Predictions of a model fitted to DFT (not simulated directly).

[ML-r2SCAN meta-GGA] Ca2Pt3AgSb4 in P-4m2: elastic constant C12 = 72 GPa